C2H9N4O4Al [Cc] by ML-r²SCAN + spin-orbit coupling -> magnitude of the valence-band spin splitting 0.02 meV
Ba2Sr(VO)2(PO4)4 [Pc] by ML-r²SCAN + spin-orbit coupling -> magnitude of the valence-band spin splitting 0.04 meV
Tl2GeClBr3 [#107] by ML-r²SCAN + spin-orbit coupling -> magnitude of the valence-band spin splitting 0.00 meV
Si13H21ClN2O [P-1] by ML-r²SCAN + spin-orbit coupling -> magnitude of the valence-band spin splitting 0.00 meV
KLa(CN2)2 [#97] by ML-r²SCAN + spin-orbit coupling -> magnitude of the valence-band spin splitting 0.29 meV
Rb2Bi2S3F2 [C2/m] by ML-r²SCAN + spin-orbit coupling -> magnitude of the valence-band spin splitting 0.00 meV
Tl6TeO6 [R-3] by ML-r²SCAN + spin-orbit coupling -> magnitude of the valence-band spin splitting 0.00 meV
RbZnAlAs2 [Cmme] by ML-r²SCAN + spin-orbit coupling -> magnitude of the valence-band spin splitting 0.00 meV